# Output of a DFT surrogate for possibly hypothetical materials

[ML-r²SCAN] Ca2GeS4 (space group Pnma), neutral vacant sulfur site, in the sulfur-rich limit: formation enthalpy = 2.3 eV
[ML-r²SCAN] Ni5Ru (space group C2/m), (11-2) surface: electron work function = 5.0 eV
[ML-r2SCAN+D3] Ga6Ge21Si38Te35 glass (at.%) (remark: a learned potential made the glass): estimated band gap excluding tail states = 1.2 eV
[ML-r²SCAN] Nd4O14SnTi3 (space group R-3m): static dielectric constant κ = 64
[ML-r2SCAN with HSE06's shift] amorphous Mg55Si34Ba11 oxide (remark: a learned potential made the glass; this method failed a lab check): estimated optical band gap (Tauc) = 5.6 eV
[ML-r²SCAN] Cs9F44Pb4Y9 (space group I4/m): enthalpy of formation = -3.7 eV/atom
[ML-r²SCAN] Zr6Ta2O17 (space group Ima2), at 300 K: phonon thermal conductivity of the isotopically pure crystal = 3.2 W m-1 K-1
[ML-r2SCAN+rVV10 with HSE06 band edges] S4SnZn2 (space group P-42m), antimony dopant on a tin site (remark: further charges may be stable): (1+/0) defect level above the top of the valence band = 1.4 eV
[ML-r²SCAN] CdIr2Te4 (space group P42/mnm): CBM effective mass = 0.4 m_e
[ML-r²SCAN] KLiS (space group P6_3/mmc): mean κ_lat at 300 K with no phonon–isotope scattering (r2SCAN phonon BTE) = 4 W m-1 K-1
[ML-r2SCAN+rVV10] hexagonal GaS(0001) on top of cubic CaO(100) (remark: this method failed a lab check): work of separation = 0.3 J/m2
[an ML model of a dielectric-dependent hybrid + SOC] interface of NaTa0.75Sb0.25O3 with SrHfO3, pseudomorphic on Ba0.5Sr0.5Hf0.25Sn0.75O3(001) (remark: this method failed a lab check): Ec(SrHfO3) - Ec(NaTa0.75Sb0.25O3) = 2.0 eV
[ML-r2SCAN+rVV10] Ge22P62Te16 glass (at.%) (remark: a learned potential made the glass): mass density (ρ) = 3.8 g cm⁻³
[ML-r2SCAN+rVV10] AgCl4Cu2Fr (space group I222): CBM effective mass = 0.6 m_e
[ML-r2SCAN+rVV10 with HSE06 band edges] rhombohedral ScBO3(10-14) with an orthorhombic antiperovskite Sr3SiO(010) overlayer: Ev(Sr3SiO) - Ev(ScBO3) = 5.3 eV
[ML-r2SCANh] Be8N6Sr (space group P-6): enthalpy of formation = -1.1 eV/atom